At the ML-r²SCAN level, LiZrCoSn (space group F-43m) (at 300 K) shows a phonon thermal conductivity of the isotopically pure crystal of 15.9 W/(m·K).
According to ML-r²SCAN, BaCaHf2F12 (space group P1) (at 300 K) has a phonon thermal conductivity of the isotopically pure crystal of 0.85 W/(m·K).
According to ML-r2SCAN+rVV10, Na3Sb2H3Se2S12 (space group R-3c) has a Tr(κ_L)/3 of the isotopically pure material at room temperature (BTE, r2SCAN functional) of 0.60 W/(m·K).
According to ML-r2SCAN+rVV10, V2O5 (vanadium pentoxide) (space group Pmmn) (at 300 K) has a phonon thermal conductivity of the isotopically pure crystal of 6.9 W/(m·K).
According to ML-r²SCAN, Tm3Lu5O12 (space group R-3) (temperature: 300) has a Tr(κ_L)/3 of the isotopically pure material at room temperature (BTE, r2SCAN functional) of 12.3 W/(m·K).
According to ML-r2SCAN+U, BiCo2GaO5 (space group Aem2) (at 300 K) has a phonon thermal conductivity of the isotopically pure crystal of 4.6 W/(m·K).
According to ML-r2SCAN+rVV10, Ag2GaBS4 (space group I-4) has a Tr(κ_L)/3 of the isotopically pure material at room temperature (BTE, r2SCAN functional) of 0.92 W/(m·K).
According to ML-r²SCAN, Cd2ZnTe3 (space group Imm2) (temperature: 300) has a Tr(κ_L)/3 of the isotopically pure material at room temperature (BTE, r2SCAN functional) of 5.1 W/(m·K).
At the ML-r²SCAN level, Zr3Hf5O16 (space group Cmmm) (temperature: 300) shows a Tr(κ_L)/3 of the isotopically pure material at room temperature (BTE, r2SCAN functional) of 12.8 W/(m·K).
According to ML-r2SCAN+U+rVV10, RbMnCl3 (space group R-3m) (at 300 K) has a phonon thermal conductivity of the isotopically pure crystal of 0.72 W/(m·K).
According to ML-r²SCAN, Sn3B4O9 (space group P2_1/c) (at 300 K) has a phonon thermal conductivity of the isotopically pure crystal of 1.58 W/(m·K).
According to ML-r2SCAN+rVV10, CuAlP2S6 (space group R3) (at 300 K) has a phonon thermal conductivity of the isotopically pure crystal of 4.8 W/(m·K).